Surrogate-model predictions

Crystal  Space group  System  Theory  Migration barrier [eV]
monoclinic ZrO2  -  N_{i} migration, -1 charge state  estimated r2SCAN  2.01
α-quartz GeO2  -  Te_{i} migration, +4 charge state  ML-estimated r2SCAN  1.27
BAs  F-43m  Br migration by the interstitial mechanism, zinc-blende, charge +1  surrogate r2SCAN  1.99
LaAlO3  R-3c  Ca migration by the interstitial mechanism, rhombohedral, charge +2  ML-predicted HSE06  1.54
4H-SiC  -  Hf_{i} migration, +2 charge state  ML-HSE06  2.45
ZnO  P63mc  vanadium migration by the interstitial mechanism, wurtzite, charge 0  ML-predicted r2SCAN  1.02
diamond-cubic Si  -  Co_{i} migration, +2 charge state  ML-estimated HSE06  0.69
Cu2O  Pn-3m  Ti migration by the interstitial mechanism, cuprite, charge +4  estimated r2SCAN  0.87
zinc-blende GaP  -  N_{i} migration, -2 charge state  ML-estimated r2SCAN  1.29
TiO2  P42/mnm  Sb migration by the interstitial mechanism, rutile, charge +3  estimated r2SCAN  1.46
orthorhombic YF3  -  Co_{i} migration, +1 charge state  ML-predicted HSE06  1.37
θ-Al2O3  -  diffusion of aluminum-site strontium via aluminum vacancies, -4 charge state  ML-r2SCAN  2.83
orthorhombic NiSi  -  diffusion of silicon-site ruthenium via silicon vacancies  ML-estimated r2SCAN  1.85
polar orthorhombic HfO2  -  Au_{i} migration, +1 charge state  estimated r2SCAN  1.29
rock-salt TiC  -  diffusion of titanium-site potassium via titanium vacancies  ML-r2SCAN  4.56
zinc-blende ZnSe  -  As_{i} migration, neutral  estimated r2SCAN  0.53